Properties predicted by machine learning for real and hypothetical materials (not first-principles results)

[ML-r²SCAN+U+rVV10] Ca₂Cu₆Nd₂O₁₁ [I23] (remark: 4f levels left out): estimated E_g = 1.25 eV
[ML-DFT (r2SCAN)] La₃NaO₆Ru [R3̄c]: estimated E_g = 1.84 eV